Values estimated by a neural network for materials that may not exist (not simulated directly):

compound, space group, system, theory, remark, result
orthorhombic Cr3B2O12, Pbcn, (011) facet, ML-DFT-r2SCAN, -, E_surf 0.21 J m-2
Sc2Ga3, Cmcm, (010) surface, ML-r2SCAN+rVV10, -, E_surf 1.17 J m-2
hexagonal CuY3GeS7, P63, -, ML-DFT-r2SCAN, -, static εr 15.2
Hf-terminated HfB2(0001)–Ni(001) interface, -, -, ML-r2SCAN+rVV10, this method failed a lab check, work of interfacial separation per unit area 5.51 J m-2
cubic Sc-Ni-Cu compound Sc12Ni6Cu, Im-3, -, ML-DFT-r2SCAN, -, predicted energy gap 0.00 eV
tetragonal Ba-Ga compound Ba8Ga, I4/mmm, -, ML-DFT-r2SCAN, -, plasma frequency 1.57 eV
monoclinic GaCsHP3O10, C2, "(101) facet, from the bulk band edges", ML-DFT-HSE06, -, VBM depth below vacuum 8.95 eV
interface of AlP0.4375As0.5625 with Al0.625Ga0.375As0.4375Sb0.5625 (substrate: In0.25Ga0.75As(001)), -, -, ML-HSE06 + spin-orbit coupling, this method failed a lab check, valence band lineup (first layer measured from the second layer) -0.98 eV
TiSb2(110) (I4/mcm) on top of LiGa(111) (Fd-3m), -, -, ML-r2SCAN+rVV10, this method failed a lab check, interface separation energy 1.26 J m-2
tetragonal Np3NaK2Br6F12, P4mm, -, ML-r2SCAN+U, -, CBM effective mass 25.7 mₑ
interface between LaS and 4H-SiC(000-1), -, -, ML-r2SCAN with HSE06 band edges, this method failed a lab check, electron Schottky barrier 2.75 eV
monoclinic La-Ru-Cu compound La4RuCu, C2/c, -, ML-DFT-r2SCAN, -, plasma frequency 2.27 eV
triclinic potassium lithium cobalt oxide K7LiCo8O12, P1, -, ML-DFT-r2SCAN, -, electronic contribution to the dielectric constant from r2SCAN 4.05
monoclinic Ag4Cr4Mg3SrSe12, P21, -, ML-DFT-HSE06, -, predicted energy gap 1.20 eV
amorphous Al69Ta18Hf13 oxide, -, -, ML-r2SCAN+rVV10, a learned potential made the glass, Young's modulus of elasticity 146 GPa
"KHoS2(10-14) (R-3m) on top of Cu3VS4(110) (P-43m), coincidence cell 2", -, -, ML-r2SCAN+rVV10, this method failed a lab check, interface separation energy 0.82 J m-2
"amorphous Si–Y–O–N (26.9 at.% Si, 15.8 at.% Y, 17.2 at.% O and 40.1 at.% N)", -, -, ML-r2SCAN+rVV10, a learned potential made the glass, Young's modulus of elasticity 153 GPa
cubic TlK2SbTe3, Fd-3m, temperature: 300, ML-DFT-r2SCAN, -, "average lattice thermal conductivity κL at 300 K without isotope scattering (Boltzmann transport equation, r2SCAN) 0.35 W/(m K)"
Zn2As2O7, C2/c, N on O's site, ML-r2SCAN with HSE06 band edges, further charges may be stable, donor level (1+/0) above Ev 1.02 eV
triclinic Sr2NiSe3S9, P-1, "(111) facet, from the bulk band edges", ML-r2SCAN+U, -, VBM depth below vacuum 5.46 eV
cubic Mg-Pd compound MgPd3, Pm-3m, -, ML-DFT-r2SCAN, -, G 39.5 GPa
La2Zr2Ga2Fe2Ag2S13, P21, -, ML-DFT-r2SCAN, -, CBM effective mass 6.6 mₑ
CdInAlS4, I-4, -, ML-DFT-r2SCAN, -, effective mass of a hole (m*h) 1.68 mₑ
YAlO3(100) (Pnma) on top of AlGaN2(010) (Pmc21) [wurtzite (10-10)], -, -, ML-r2SCAN+rVV10, this method failed a lab check, interface separation energy 1.87 J m-2
TaWN, P4/nmm, (102) surface, ML-DFT-r2SCAN, -, E_vac − EF 4.22 eV
amorphous Dy0.8Sm0.2O0.91N0.39 on 4H-SiC, -, -, ML-r2SCAN with hybrid band edges, a learned potential made the glass; this method failed a lab check; 4f levels left out, conduction band offset (insulator relative to the semiconductor) -0.39 eV
tetragonal scandium titanium vanadium oxide ScTiVO4, P41, -, ML-r2SCAN+U, -, bulk modulus B0 178 GPa
Cu2ZnSiTe4(001) (I-42m) deposited on ZrGeTe4(010) (Cmc21), -, -, ML-r2SCAN+rVV10 with HSE06 band edges, -, valence band lineup (film measured from the substrate) 0.14 eV
interface of GaSb0.6875As0.3125 with In0.125Ga0.875As0.125Sb0.875 (substrate: In0.8125Al0.1875As(001)), -, -, ML-HSE06 + spin-orbit coupling, this method failed a lab check, valence band lineup (first layer measured from the second layer) -0.15 eV
amorphous Nb82Zr18 oxide, -, -, ML-r2SCAN+rVV10, a learned potential made the glass, Young's modulus of elasticity 75 GPa
a-HfSiO4 with an IrMg overlayer, -, -, ML-DFT-r2SCAN, a learned potential made the glass, unrelaxed work of separation 1.74 J m-2
orthorhombic Mo5O2S8, Cmcm, -, ML-DFT-r2SCAN, -, predicted energy gap 1.10 eV